# Approximate values from a learned model for materials that may not exist (not simulated directly)

orthorhombic CsCdAuS2 in Pcca / ML-r2SCAN+rVV10 shifted to the HSE06 gap / direct absorption edge (α = 1 μm⁻¹) 3.58 eV